Co2MnSi [P4/mmm], (102) surface; ML-r2SCAN; specific surface energy 2.32 J m-2
Au5Al7 (310) [C2/m]; ML-r2SCAN; specific surface energy 0.99 J m-2
Ba5Ca6O18 [Im-3], (110) surface; ML-r2SCAN; specific surface energy 0.84 J m-2
Nb2Re2BaO6 (001) [P4/mmm]; ML-r2SCAN; specific surface energy 1.15 J m-2